# Predictions of a model fitted to DFT for real and hypothetical materials

We ran ML-r2SCAN with HSE06 band edges on NbRh on 3C-SiC(001) (remark: this method failed a lab check) and found that its electron barrier is 0.6 eV.